Q: What does ML-HSE give for Sr$_4$InFeF$_{14}$ (P4$_3$, #78)?
A: The estimated bandgap is 5.28 eV.

Q: What does ML-HSE give for Si$_5$Se$_2$S$_3$O$_{20}$ (P2/m, #10)?
A: The estimated bandgap is 5.40 eV.

Q: What does ML-HSE give for Hf$_4$Te$_3$Au$_8$S$_9$ (Pca2$_1$, #29)?
A: The estimated bandgap is 1.37 eV.

Q: What does ML-HSE give for Na2Li2OsO6 (P-31m)?
A: The estimated bandgap is 2.40 eV.

Task: estimate the ML-HSE result for CuNi14AlO16 (Pmmm).
Answer: estimated bandgap 1.69 eV

Q: What does ML-HSE give for MgZn$_4$S$_5$ (I$\bar{4}$, #82)?
A: The estimated bandgap is 3.60 eV.

Q: What does ML-HSE give for FrAu$_3$Se$_2$ (P$\bar{3}$m1, #164)?
A: The estimated bandgap is 2.49 eV.

Task: estimate the ML-HSE result for CsLi$_2$YCl$_6$ (P2$_1$, #4).
Answer: estimated bandgap 6.54 eV